These calculated values have been blurred a little, so none is exact

β-Si3N4 (P63/m), C atom occupying a N site by approximate HSE06 => +1/0 thermodynamic level below the CBM 5.26 eV
bulk 2H-WSe2, O_Se-V_Se complex by approximate HSE06 => fixed-charge binding energy (q = 0) 0.21 eV
alpha-quartz SiO2 (P3221), Ga on Si's site next to Mg on Si's site by approximate HSE06 (remark: Ga_Si–Mg_Si(-3) may not be converged) => ε(-2/-3) measured down from the conduction band edge 2.41 eV
alpha-Al2O3, 1NN complex of one Ge atom in place of a host Al atom with one Cl atom in place of a host O atom by approximate HSE06 => -1/-2 ionization level above the VBM 7.91 eV